Surrogate-model predictions

Pm-3m HoTl(100) on Fm-3m ZrN(100)
functional: ML-predicted r2SCAN+rVV10
work of separation: 2.2 J/m²

MgO(100)/SrCeN₂(101̄4)
functional: ML-predicted r2SCAN+rVV10
work of separation: 0.7 J/m²